Estimates, from a fitted model

# ML-estimated formation enthalpy [eV/atom]; ML-estimated volume per atom [Å³]; ML-estimated Debye temperature θ_D [K]
LuSn2 intermetallic (space group P63/mmc) -0.57 24.9 228
K7Zr8 (space group C2/m) 0.12 42.5 146
neodymium gadolinium cobalt oxide (Nd0.9Gd0.1CoO2.985) -2.60 10.85 474
Sr4Sc12GeO24 -3.66 12.19 585
AlB3S6 -0.68 20.2 315
EuCe2 -0.06 39.7 125
Nd3Ga11 -0.55 19.74 295
La1.96Y0.04C2O2 -2.32 17.06 277
Na0.4Li0.6BrO2F2 -1.13 14.46 263
cerium tin sulfide (CeSn2S6) -1.03 23.5 253
Ta3Br5O2 -1.55 22.3 179
TmTl0.25Zn0.75 intermetallic -0.46 22.8 227
Na9Hf4Ga3S2N10 -1.00 14.71 387
YRu2 intermetallic -0.26 17.71 263
Mg3Co -0.01 18.45 400
Ag0.9Mg0.1 intermetallic -0.06 17.11 223
Cu2PtSi -0.32 12.72 287
Cs4GdTi2Bi2O11 -2.44 19.25 246
NCl3 0.09 25.0 160
Ce3Ni3Cd -0.36 21.5 185
AlSiAg2 (space group Pm-3m) 0.02 16.42 247
MoPt3 intermetallic (space group Pm-3m) -0.21 14.87 311
Co0.9Ni0.1As2.92 -0.24 17.07 408
potassium sulfide (KS2) -0.80 27.5 213